Ca₅PrZnAg₃Pb (space group P6₃mc)
functional: ML-r²SCAN
plasma energy: 2.22 eV

Ni₂MnSb (space group Fm3̄m), (111)-oriented surface
functional: ML-r²SCAN
work function: 4.72 eV

Rb₂Rh₂USe₆ (space group C2/m)
functional: ML-r²SCAN+rVV10
effective mass of electrons: 1.32 m_0

amorphous Si₀.₄₈Mg₀.₃₉Sr₀.₁₃O₀.₉₈₇N₀.₃₂₉
functional: ML-r²SCAN
remark: a learned potential made the glass
ΔE_f: -2.49 eV atom⁻¹

GeIn₂I₂ (space group P3̄m1), (101̄3)-oriented surface
functional: ML-r²SCAN+rVV10
γ_surf: 0.36 J/m²

orthorhombic CuSe₂(001) contact on SiO₂(101) (P4₁2₁2)
functional: ML-r²SCAN+rVV10 with HSE06 band edges
remark: this method failed a lab check
Φ_Bn: 3.47 eV

Sr₃Au₄Sb₄ (space group Immm), (011)-oriented surface
functional: ML-r²SCAN+rVV10
work function: 3.48 eV

Hf₃WN₆ (space group Ia3̄), vacancy on the N sublattice, Δμ at the growth limit of lowest defect ΔH_f
functional: ML-r²SCAN with HSE06 band edges
remark: further charges may be stable
formation energy for E_F in the middle of the band gap: 0.26 eV

CaSiF₆ (space group R3̄m), (101̄0)-oriented surface, from the bulk band edges
functional: ML-HSE
ionization potential: 10.90 eV

SrBaMg2 (space group R3m)
functional: ML-r²SCAN
plasma energy: 2.66 eV

ordered NiTe₀.₅Se₀.₅ (space group Cm), (201)-oriented surface
functional: ML-r²SCAN+rVV10
γ_surf: 0.47 J/m²

ZrSiSe contact to ZrNCl monolayer
functional: ML-r²SCAN+rVV10 with HSE06 band edges
remark: this method failed a lab check
Φ_Bn: 0.37 eV